Within ML-r2SCAN, the interface between largely disordered Zr₃Pt and a-Al₂O₃, interfacial oxygen 4.5 nm⁻² (remark: a learned potential made the glass; this method failed a lab check) is found to have an eWF of 3.60 eV.
the interface between LuCr and a-Al₂O₃ was studied in ML-r2SCAN (remark: a learned potential made the glass; this method failed a lab check), where its eWF equals 3.38 eV.
Within ML-r2SCAN, the interface between largely disordered Zn₃Pt and a-ZrO₂ (remark: a learned potential made the glass; this method failed a lab check) is found to have an eWF of 4.00 eV.
Within ML-r2SCAN, the interface between crystalline IrMo and a-HfO₂ (remark: a learned potential made the glass; this method failed a lab check) is found to have an eWF of 4.43 eV.
Within ML-r2SCAN, Mn3Pt on amorphous HfSiO4 (remark: a learned potential made the glass; this method failed a lab check) is found to have an eWF of 4.61 eV.
Within ML-r2SCAN, the interface between Co₃Rh and a-HfO₂ (remark: a learned potential made the glass; this method failed a lab check) is found to have an eWF of 4.42 eV.
Within ML-r2SCAN, crystalline TaNb on amorphous Al2O3 (remark: a learned potential made the glass; this method failed a lab check) is found to have an eWF of 3.96 eV.
Within ML-r2SCAN, the interface between Sr₃Fe and a-HfSiO₄ (remark: a learned potential made the glass; this method failed a lab check) is found to have an eWF of 3.65 eV.
Within ML-r2SCAN, the interface between crystalline Hf₃NbC₄ and a-Al₂O₃, interfacial oxygen 2 nm⁻² (remark: a learned potential made the glass; this method failed a lab check) is found to have an eWF of 5.22 eV.
Within ML-r2SCAN, the interface between Ag₃Ti and a-ZrO₂ (remark: a learned potential made the glass; this method failed a lab check) is found to have an eWF of 3.88 eV.
the interface between crystalline VTlN₂ and a-HfO₂, interfacial oxygen 2 nm⁻² was studied in ML-r2SCAN (remark: a learned potential made the glass; this method failed a lab check), where its eWF equals 4.51 eV.
Within ML-r2SCAN, the interface between Pt₃Sb and a-ZrO₂ (remark: a learned potential made the glass; this method failed a lab check) is found to have an eWF of 4.85 eV.
Within ML-r2SCAN, the interface between largely disordered Hf₃Be and a-HfO₂ (remark: a learned potential made the glass; this method failed a lab check) is found to have an eWF of 3.54 eV.
Within ML-r2SCAN, Sn3Ir on amorphous HfO2 with 4.5 O/nm² between them (remark: a learned potential made the glass; this method failed a lab check) is found to have an eWF of 4.72 eV.
Within ML-r2SCAN, the interface between Lu₃Pt and a-Al₂O₃, interfacial oxygen 4.5 nm⁻² (remark: a learned potential made the glass; this method failed a lab check) is found to have an eWF of 3.30 eV.
Within ML-r2SCAN, the interface between crystalline Nb₃VN₄ and a-ZrO₂, interfacial oxygen 7 nm⁻² (remark: a learned potential made the glass; this method failed a lab check) is found to have an eWF of 4.99 eV.
the interface between GaW and a-HfSiO₄, interfacial oxygen 2 nm⁻² was studied in ML-r2SCAN (remark: a learned potential made the glass; this method failed a lab check), where its eWF equals 4.66 eV.
Within ML-r2SCAN, the interface between Ta₃Ni and a-HfO₂, interfacial oxygen 7 nm⁻² (remark: a learned potential made the glass; this method failed a lab check) is found to have an eWF of 3.99 eV.
Within ML-r2SCAN, the interface between crystalline Nb₃PtC₄ and a-ZrO₂ (remark: a learned potential made the glass; this method failed a lab check) is found to have an eWF of 4.24 eV.
Within ML-r2SCAN, crystalline Ti3Ge on amorphous Al2O3 (remark: a learned potential made the glass; this method failed a lab check) is found to have an eWF of 3.78 eV.
Within ML-r2SCAN, the interface between Mn₃Ta and a-HfO₂ (remark: a learned potential made the glass; this method failed a lab check) is found to have an eWF of 3.89 eV.
HfW on amorphous HfSiO4 was studied in ML-r2SCAN (remark: a learned potential made the glass; this method failed a lab check), where its eWF equals 3.96 eV.
the interface between Ca₃Cd and a-HfO₂ was studied in ML-r2SCAN (remark: a learned potential made the glass; this method failed a lab check), where its eWF equals 3.23 eV.
Within ML-r2SCAN, the interface between Co₃Mn and a-Al₂O₃ (remark: a learned potential made the glass; this method failed a lab check) is found to have an eWF of 4.39 eV.
Au3Mn on amorphous HfSiO4 was studied in ML-r2SCAN (remark: a learned potential made the glass; this method failed a lab check), where its eWF equals 4.86 eV.
Within ML-r2SCAN, the interface between Ca₃Sb and a-ZrO₂ (remark: a learned potential made the glass; this method failed a lab check) is found to have an eWF of 3.50 eV.
Within ML-r2SCAN, the interface between Ni₃Sc and a-ZrO₂ (remark: a learned potential made the glass; this method failed a lab check) is found to have an eWF of 3.95 eV.
the interface between Sn₃Os and a-ZrO₂ was studied in ML-r2SCAN (remark: a learned potential made the glass; this method failed a lab check), where its eWF equals 4.26 eV.
Within ML-r2SCAN, the interface between ReTi and a-Al₂O₃ (remark: a learned potential made the glass; this method failed a lab check) is found to have an eWF of 3.80 eV.
Within ML-r2SCAN, the interface between crystalline Nb₃ZrN₄ and a-ZrO₂ (remark: a learned potential made the glass; this method failed a lab check) is found to have an eWF of 3.58 eV.
the interface between Ba₃Ir and a-ZrO₂ was studied in ML-r2SCAN (remark: a learned potential made the glass; this method failed a lab check), where its eWF equals 3.53 eV.
Within ML-r2SCAN, the interface between TcV and a-SiO₂ (remark: a learned potential made the glass; this method failed a lab check) is found to have an eWF of 4.07 eV.